Estimates for ideal, clean interfaces

ML-estimated r2SCAN+rVV10 run on Ba(110)/C49-structured HfSi2(101) interface (remark: this method has passed no lab check, and failed one on pairs that react) finished: work of separation = 1.79 J/m^2
ML-estimated r2SCAN+rVV10 run on cubic La(110) on a hexagonal Ho(10-10) substrate finished: work of separation = 2.02 J/m^2
ML-estimated r2SCAN+rVV10 run on Fd-3m PrPt2(110) on I-42d CuInS2(110) (remark: this method failed a lab check: work of separation) finished: work of separation = 1.91 J/m^2
ML-estimated r2SCAN+rVV10 run on hexagonal NiAs(10-10) on a tetragonal CuGaSe2(101) substrate (remark: this method failed a lab check: work of separation) finished: work of separation = 0.7 J/m^2
ML-estimated r2SCAN+rVV10 run on monoclinic HfTe3(001) on an orthorhombic CrB(021) substrate finished: work of separation = 2.15 J/m^2
ML-estimated r2SCAN+rVV10 run on Cmcm TiSi2(010) on I4/mmm TiGa3(101) finished: work of separation = 3.09 J/m^2
ML-estimated r2SCAN+rVV10 run on I41/amd WB(001) on P213 FeSi(100) (remark: this method failed a lab check: work of separation) finished: work of separation = 4.54 J/m^2
ML-estimated r2SCAN+rVV10 run on C2/m Ti8Se3(001) on Fm-3m Co2MnGe(110) finished: work of separation = 3.36 J/m^2
ML-estimated r2SCAN+rVV10 run on cubic Rb2O(110) on an orthorhombic BaBr2(101) substrate finished: work of separation = 0.99 J/m^2
ML-estimated r2SCAN+rVV10 run on cubic SrZrO3(100) on a rhombohedral KYS2(0001) substrate finished: work of separation = 0.57 J/m^2
ML-estimated r2SCAN+rVV10 run on fcc Pd(110) on a rhombohedral NaRhO2(10-14) substrate (remark: this method failed a lab check: work of separation) finished: work of separation = 1.77 J/m^2
ML-estimated r2SCAN+rVV10 run on I-42d CuBSe2(101) on P-3m1 Cs2PtC2(10-10) finished: work of separation = 0.48 J/m^2
ML-estimated r2SCAN+rVV10 run on B2 TiRe(110) on a L12 VRh3(110) substrate finished: work of separation = 5.05 J/m^2
ML-estimated r2SCAN+rVV10 run on Pm-3m YB6(111) on P63/mmc Sm(0001) finished: work of separation = 2.5 J/m^2
ML-estimated r2SCAN+rVV10 run on tetragonal Pd4S(100) on a tetragonal AlGaAs2(100) [zincblende (110)] substrate (remark: this method failed a lab check: work of separation) finished: work of separation = 2.33 J/m^2
ML-estimated r2SCAN+rVV10 run on cubic BaSnO3(110) on a cubic CuI(110) substrate finished: work of separation = 0.99 J/m^2